Crystal; Symmetry; Case; Theory; Remark; Result
Sb; I4₁/amd, no. 141; isolated Y impurity; ML-DFT (r2SCAN); -; enthalpy of solution from the pure element -1.8 eV
PtS (101) with a SrPd₅ (0001) overlayer; -; -; ML-r²SCAN+rVV10; this method failed a lab check; ideal work of separation 2.4 J m-2
ordered Hg₀.₅Cd₀.₅S; P3m1, no. 156; -; ML-DFT (r2SCAN); -; E_form -0.5 eV/atom
Ta₂O₅ (100) with an YPd₃ (100) overlayer; -; -; ML-r²SCAN+rVV10; this method failed a lab check; ideal work of separation 1.6 J m-2
corundum-type Nb₂Co₄O₉; -; -; ML-r²SCAN+U; -; rigidity modulus 55 GPa
B₂₃H₁₄Cl₂O; P1̄, no. 2; -; ML-r²SCAN+rVV10; -; E_form -0.2 eV/atom
InTi₆Ta₃Mg₂N₁₂; P4/mmm, no. 123; neutral Ti monovacancy, in the titanium-rich limit; ML-DFT (r2SCAN); -; formation energy 2.0 eV
PbLuLiS3; Cmcm; -; ML-DFT (r2SCAN); -; ε_inf 6.9